Machine-learning estimates, not calculations

monoclinic HfO$_2$ (hafnium oxide) (space group P2$_1$/c, #14), $\mathrm{Vac_{O}}$-mediated $\mathrm{Br_{O}}$ diffusion, monoclinic, singly positive; ML-HSE06 hybrid DFT; migration barrier 3.05 eV
cubic SiC (space group F$\bar{4}$3m, #216), $\mathrm{Vac_{Si}}$-mediated $\mathrm{Mo_{Si}}$ diffusion, 3C, net charge 0; ML-r2SCAN meta-GGA; migration barrier 5.18 eV